According to ML-r²SCAN+rVV10 with HSE06 band edges, tetragonal MgF2(100) on top of cubic Xe(110) has a valence-band edge of MgF2 above that of Xe of -3.52 eV.

According to ML-r²SCAN+rVV10 with HSE06 band edges, cubic Ca3PN(110) on top of tetragonal Na4OI2(001) has a valence-band edge of Ca3PN above that of Na4OI2 of 3.20 eV.